Calculated results with some random noise added

Compound & Space group & Case & Theory & Remark & Result \\
\hline
Si2N2O & - & Ti_int in the +2 charge state, orthorhombic, unpaired electrons: 2 & approximate r2SCAN & - & activation energy for migration (along [0 0 1]) 0.87 eV \\
TiO2 & P42/mnm & Ga migration by the interstitial mechanism, rutile, charge +3 & approximate r2SCAN & - & hopping barrier for long-range diffusion (along [0 0 1]) 0.44 eV \\
YF3 & - & Ag on interstitial sites with charge 0, orthorhombic, unpaired electrons: 1 & approximate r2SCAN & - & migration energy (along [0 1 0]) 0.81 eV \\
BN & - & interstitial Ni atoms in the +2 charge state, zinc-blende, unpaired electrons: 2 & approximate HSE06 & - & hopping barrier for long-range diffusion (in all three dimensions) 1.57 eV \\
HfZrO4 & Pc & K atom at an interstitial site [+1], ordered ferroelectric & approximate HSE06 & - & long-range migration barrier (along [0 0 1]) 1.56 eV \\
Al & - & He interstitial, fcc & approximate r2SCAN & - & long-range migration barrier (in all three dimensions) 0.01 eV \\
α-Al2O3 & - & S on interstitial sites carrying total charge +2 & approximate r2SCAN & - & kinetic barrier to long-range diffusion (in all three dimensions) 1.83 eV \\
germanium & - & B on Ge moving with a neighbouring V_Ge in charge state -2, unpaired electrons: 1 & approximate r2SCAN & The search reached its limit of time before it had tried every likely hop, so a lower path is likelier than usual; At the lowest form or the saddle a carrier is only weakly bound, and spreads over much of the supercell & migration energy (in all three dimensions) 2.13 eV \\
MoS2 & - & interstitial Zr atoms [0], bulk 2H & approximate HSE06 & In r2SCAN a form with the displaced host atom further from the guest, or the host further rearranged, lies up to 0.3 eV below the lowest compact form & energy barrier for diffusion (excluding formation) (within the (0 0 1) plane) 1.65 eV \\
W & - & H_i, bcc & approximate r2SCAN & - & activation energy for migration (in all three dimensions) 0.47 eV \\
LaAlO3 & - & vacancy-assisted S on O sites (with V_O) with charge +2, rhombohedral & approximate HSE06 & - & diffusion barrier (in all three dimensions) 1.16 eV \\
bixbyite Sc2O3 & - & Mn_i, q = +2, unpaired electrons: 5 & approximate r2SCAN & - & migration barrier (in all three dimensions) 1.4 eV \\
YOF & R-3m & Na_i [+1], rhombohedral & approximate HSE06 & - & migration energy (within the (0 0 1) plane) 2.94 eV \\
garnet Y3Al5O12 & - & Li interstitial [+1] & approximate HSE06 & - & energy barrier for diffusion (excluding formation) (in all three dimensions) 0.02 eV \\
Y2O3 & Ia-3 & 0 state of the interstitial Fe atom, bixbyite, unpaired electrons: 2 & approximate r2SCAN & - & hopping barrier for long-range diffusion (in all three dimensions) 0.98 eV \\
SnO & P4/nmm & migration of interstitial Si, tetragonal, charge +2 & approximate r2SCAN & r2SCAN's barrier changed by +0.76 eV from the smaller supercell to the larger, so it may not be converged in the cell's size; The r2SCAN search in 216 sites also met a path whose top is at only about 1.3 eV & activation energy for migration (within the (0 0 1) plane) 2.3 eV \\
zinc-blende ZnTe & - & Au atom at an interstitial site, q = +1 & approximate r2SCAN & The lowest form's or the saddle's largest moves, in the smaller cell and then in HSE06, add up to over 0.8 Å, so HSE06's value is less sure & diffusion barrier (in all three dimensions) 0.07 eV \\
BeO & - & interstitial C atom, q = -2, wurtzite & approximate r2SCAN & - & activation energy for migration (in all three dimensions) 1.23 eV \\
La2O3 & - & diffusing Sn interstitials in the +4 charge state, hexagonal & approximate r2SCAN & - & activation energy for migration (within the (0 0 1) plane) 1.33 eV \\